## barium calcium sulfide Ba3CaS4 (Cmmm)
ML-r2SCAN+rVV10 results
first-order pressure coefficient of the electronic gap: -43 meV/GPa

## intermetallic Li2Al6Cu3Ru (Imm2)
ML-r2SCAN results
cohesive energy: 3.88 eV per atom

## Cs2Li2CrSO8 (P31c)
ML-r2SCAN results
largest energy harvesting figure of merit e31,f²/ε: 0.72 GPa

## Ti4C2BiSe (P-6m2)
ML-r2SCAN results
estimated band gap in the presence of spin-orbit coupling: 0.00 eV

## intermetallic Al2Mg (Cmcm)
ML-r2SCAN results
resistivity–mean free path product along the best axis: 7.2 ×10⁻¹⁶ Ω m²

## CoMnGeO4 (Pnma)
ML-r2SCAN+U results
universal anisotropy index (5G_V/GR + KV/KR − 6): 0.36

## intermetallic Sr3Mg4Al7 (C2/m)
ML-r2SCAN results
ε2 at 1.5 eV excluding the intraband (Drude) term: 31.0

## CuZn(110) on Ti-ended CaTiO3(010) (orthorhombic perovskite structure)
ML-r2SCAN+rVV10 results
remark: this method failed a lab check
contact angle: 116 degrees